Estimated by a model fitted to DFT

## ilmenite-type CaSnO3(01-12) covered by CaCd2P2(10-11)
ML-estimated r²SCAN+rVV10 results
work of separation: 0.99 J/m²

## Ti2GaN(0001) covered by Th(111)
ML-estimated r²SCAN+rVV10 results
work of separation: 3.22 J/m²

## Pnma IrGe(001) on I-4 ZnGa2Se4(100)
ML-estimated r²SCAN+rVV10 results
remark: this method failed a lab check: work of separation
work of separation: 1.02 J/m²

## LaInO3(100) covered by YScO3(001)
ML-estimated r²SCAN+rVV10 results
work of separation: 2.75 J/m²

## AgBr(100) covered by CaI2(0001)
ML-estimated r²SCAN+rVV10 results
work of separation: 0.27 J/m²

## NaNO3(11-20) covered by GdSb(100)
ML-estimated r²SCAN+rVV10 results
remark: this method failed a lab check: work of separation
work of separation: 1.01 J/m²

## TaRuSb(110) covered by LiF(100)
ML-estimated r²SCAN+rVV10 results
work of separation: 0.52 J/m²

## Ti6Ge5(010) covered by YB4(110)
ML-estimated r²SCAN+rVV10 results
work of separation: 3.09 J/m²

## F-43m CuCl(100) on Pn-3m Ag2O(100)
ML-estimated r²SCAN+rVV10 results
work of separation: 1.28 J/m²

## ZnRh2O4(110) covered by PdCoO2(01-12)
ML-estimated r²SCAN+rVV10 results
remark: this method failed a lab check: work of separation
work of separation: 1.81 J/m²

## GaP(110) covered by VNi3(101)
ML-estimated r²SCAN+rVV10 results
remark: this method failed a lab check: work of separation
work of separation: 3.38 J/m²

## VB(001) covered by LaPd3(100)
ML-estimated r²SCAN+rVV10 results
work of separation: 4.03 J/m²

## cubic ZnS(100) covered by Zr5Te4(110)
ML-estimated r²SCAN+rVV10 results
remark: this method failed a lab check: work of separation
work of separation: 0.83 J/m²

## K2Se3(110) covered by TiO2(110) (P42/mnm)
ML-estimated r²SCAN+rVV10 results
work of separation: 0.45 J/m²

## Cu2ZnSnS4(100) covered by Sr3BiN(110)
ML-estimated r²SCAN+rVV10 results
work of separation: 1.13 J/m²

## LuPd(110) covered by β-Co(111)
ML-estimated r²SCAN+rVV10 results
work of separation: 3.12 J/m²